Estimates from a network trained on simulations for possibly hypothetical materials

AgDySrTe3 (Cmcm, No. 63) by ML-DFT-r2SCAN → r2SCAN high-frequency relative permittivity 8.1
BiNbO6V (P-1, No. 2) by ML-HSE06, on the structure from r²SCAN → electronic contribution to the dielectric constant 5.59
Rb2ZnI4 (P21/m) by ML-DFT-r2SCAN → r2SCAN high-frequency relative permittivity 3.24
MgZnHf2N4 (P-3m1) by ML-DFT-r2SCAN → electronic contribution to the dielectric constant 7.40
Ti3GeO8 (I-42m) by ML-PBE0 → electronic contribution to the dielectric constant 5.19
GeRuS (Pbca, No. 61) by ML-DFT-r2SCAN → r2SCAN high-frequency relative permittivity 19.2
Cs3PO3F2 (Fmm2) by ML-DFT-HSE06 → electronic contribution to the dielectric constant 2.31
ZnTc3Pd2F18 (Pm) by ML-DFT-HSE06 → electronic contribution to the dielectric constant 2.91
K2P2RbSbSi2 (R-3, No. 148) by ML-DFT-HSE06 → electronic contribution to the dielectric constant 5.50
CoPdZr2F11 (C2/m) by ML-DFT-HSE06 → electronic contribution to the dielectric constant 2.45
SSiTe (P2_1/c, No. 14) by ML-DFT-r2SCAN → r2SCAN high-frequency relative permittivity 5.52
Cs4Cu6Mo2S11 (R3c, No. 161) by ML-DFT-r2SCAN → r2SCAN high-frequency relative permittivity 4.66
Nd3BiO6 (R-3) by ML-DFT-r2SCAN → electronic contribution to the dielectric constant 4.51
CsH4F5 (C222) by ML-DFT-r2SCAN → electronic contribution to the dielectric constant 1.87
CuGa3Mg3O15Sc4 (R3, No. 146) by ML-DFT-HSE06 → electronic contribution to the dielectric constant 4.31
AlBa8Ga4O20Sc3 (Imma, No. 74) by ML-DFT-HSE06 → electronic contribution to the dielectric constant 3.70
LiCdAsO4 (Cmcm) by ML-PBE0 → electronic contribution to the dielectric constant 3.13
Ba2Lu5Ni6O48Sb4Sc15 (P-1, No. 2) by ML-DFT-HSE06 → electronic contribution to the dielectric constant 4.03
Fe6GaO12Tl (Pnma, No. 62) by ML-r²SCAN+U and HSE06 → electronic contribution to the dielectric constant 5.39
C22H12N2O2S (P-1) by ML-DFT-HSE06 → electronic contribution to the dielectric constant 3.55
CaCs2O3 (Cmmm, No. 65) by ML-DFT-HSE06 → electronic contribution to the dielectric constant 2.99
HfO8SrV2 (C2/c, No. 15) by ML-DFT-r2SCAN → electronic contribution to the dielectric constant 3.80
Na2O11Si4V (P2_1, No. 4) by ML-DFT-HSE06 → electronic contribution to the dielectric constant 2.61
BrINa4O (I4mm, No. 107) by ML-r²SCAN and r²SCAN+rVV10 → electronic contribution to the dielectric constant 3.02
Bi5Cl4I4O8Y3 (Pmm2, No. 25) by ML-DFT-r2SCAN → r2SCAN high-frequency relative permittivity 5.34
K2Am3Co5S3O18 (P-1) by ML-DFT-r2SCAN → r2SCAN high-frequency relative permittivity 4.05
CdGaLiMgO4 (P2/m, No. 10) by ML-DFT-HSE06 → electronic contribution to the dielectric constant 3.66
Ga3NbO14Si2Zn3 (P321, No. 150) by ML-r²SCANh → electronic contribution to the dielectric constant 3.35
F18KNa2Sb3 (P2_1/m, No. 11) by ML-DFT-HSE06 → electronic contribution to the dielectric constant 1.92
H20C10N3O5 (I4/mcm, No. 140) by ML-DFT-r2SCAN → r2SCAN high-frequency relative permittivity 2.47
IMg2NaO6 (Pnnm, No. 58) by ML-DFT-HSE06 → electronic contribution to the dielectric constant 2.90
Cu2MgS4Sn (P-42m, No. 111) by ML-DFT-HSE06 → electronic contribution to the dielectric constant 6.51